Neural-network predictions for possibly hypothetical materials (not calculations)

compound, method, specific interfacial energy [J/m²]
Ge(001)/WC interface, ML-r2SCAN, 2.68
AlGaAs₂(110)/ZrRu interface, ML-r2SCAN, 0.74